Estimated by a model fitted to DFT

* YGe(001)/LaCuOS(001) junction: surrogate r2SCAN+rVV10 (remark: this method failed a lab check: work of separation) work of separation (WoS) 2.2 J m-2
* NbGe2(10-10)/TmTl(100) junction: surrogate r2SCAN+rVV10 work of separation (WoS) 3.1 J m-2
* ZrW2(110)/GaP(100) junction: surrogate r2SCAN+rVV10 (remark: this method failed a lab check: work of separation) work of separation (WoS) 4.5 J m-2
* Pr2O2Te(101)/CsCl(110) junction: surrogate r2SCAN+rVV10 work of separation (WoS) 0.4 J m-2
* V2GaC(0001)/CuBSe2(101) junction: surrogate r2SCAN+rVV10 (remark: this method failed a lab check: work of separation) work of separation (WoS) 2.8 J m-2
* Ti3AlC2(0001)/CaAl4O7(100) junction: surrogate r2SCAN+rVV10 (remark: this method failed a lab check: work of separation) work of separation (WoS) 2.3 J m-2
* RuAs2(101)/CdZnTe2(001) [zincblende (100)] junction: surrogate r2SCAN+rVV10 work of separation (WoS) 1.1 J m-2
* F-43m CdS(110) on F-43m InAs(100): surrogate r2SCAN+rVV10 work of separation (WoS) 0.8 J m-2
* rhombohedral MoS2(0001)/RbGeI3(100) junction: surrogate r2SCAN+rVV10 work of separation (WoS) 0.2 J m-2
* Ta4AlC3(0001)/VFeSb(110) junction: surrogate r2SCAN+rVV10 (remark: this method failed a lab check: work of separation) work of separation (WoS) 4.1 J m-2
* ZrSi2(001)/P2O5(100) junction: surrogate r2SCAN+rVV10 (remark: this method failed a lab check: work of separation) work of separation (WoS) 0.4 J m-2
* Nb2Se3(10-1)/LaTe(100) junction: surrogate r2SCAN+rVV10 work of separation (WoS) 1.1 J m-2
* Fm-3m TaN(100) on R-3m Ba3As2O8(01-12): surrogate r2SCAN+rVV10 (remark: this method failed a lab check: work of separation) work of separation (WoS) 1.2 J m-2
* YPt2(111)/SiS2(100) junction: surrogate r2SCAN+rVV10 (remark: this method failed a lab check: work of separation) work of separation (WoS) 1.8 J m-2
* body-centered cubic W(111)/Mo(110) junction: surrogate r2SCAN+rVV10 work of separation (WoS) 5.1 J m-2
* I4/mmm ZrAl3(001) on Immm Ti3B4(001): surrogate r2SCAN+rVV10 work of separation (WoS) 2.7 J m-2
* P63/mmc K3Sb(0001) on R-3m KPrO2(0001): surrogate r2SCAN+rVV10 work of separation (WoS) 0.5 J m-2
* Cmcm ScGe(010) on P63/mmc AgAlO2(10-10): surrogate r2SCAN+rVV10 (remark: this method failed a lab check: work of separation) work of separation (WoS) 1.6 J m-2
* rhombohedral MoS2(0001)/trigonal Si3N4(10-10) junction: surrogate r2SCAN+rVV10 work of separation (WoS) 0.7 J m-2
* ZrB2(10-11)/Ni3Sn4(20-1) junction: surrogate r2SCAN+rVV10 work of separation (WoS) 2.6 J m-2
* InSe(0001) (P63/mmc)/BaNiF6(11-20) junction: surrogate r2SCAN+rVV10 work of separation (WoS) 0.2 J m-2
* Rh2P(111)/Si(111) junction: surrogate r2SCAN+rVV10 (remark: this method failed a lab check: work of separation) work of separation (WoS) 3 J m-2
* ZrGe2(010)/cubic ZnS(100) junction: surrogate r2SCAN+rVV10 (remark: this method failed a lab check: work of separation) work of separation (WoS) 1.8 J m-2
* BaAu2P4(001)/Na2PtO2(001) junction: surrogate r2SCAN+rVV10 work of separation (WoS) 0.7 J m-2
* CsCl(100)/SrTiO3(100) junction: surrogate r2SCAN+rVV10 work of separation (WoS) 0.5 J m-2
* Ti5Se4(100)/TbZn(110) junction: surrogate r2SCAN+rVV10 work of separation (WoS) 1.8 J m-2
* Ag(110)/hexagonal C(0001) junction: surrogate r2SCAN+rVV10 work of separation (WoS) 0.5 J m-2
* Y2O3(110) (bixbyite structure) with an Ag(001) overlayer: surrogate r2SCAN+rVV10 (remark: this method failed a lab check: a work of adhesion's change between two substrates) interfacial cleavage energy 0.9 J m-2
* Mo3Si(110)/Pt2Ge(10-10) junction: surrogate r2SCAN+rVV10 work of separation (WoS) 4.6 J m-2
* Fe(100)/Hf5Ge3(10-10) junction: surrogate r2SCAN+rVV10 work of separation (WoS) 3.9 J m-2
* Pnnm Pd2B(010) on P6/mmm MgB2(0001): surrogate r2SCAN+rVV10 work of separation (WoS) 2.5 J m-2
* Fm-3m Co2FeAl(110) on P63/mmc PtSn(10-10): surrogate r2SCAN+rVV10 work of separation (WoS) 2.7 J m-2